A fitted model's guesses for real and hypothetical materials (not simulated directly).

formula & space group & theory & least unscreened plasma energy over polarisations [eV] \\
\hline
Sr₅Pd₄Sn & P4/mmm & ML-r2SCAN & 2.5 \\
Sr₂InAl₇ & P4̄m2 & ML-r2SCAN & 1.9 \\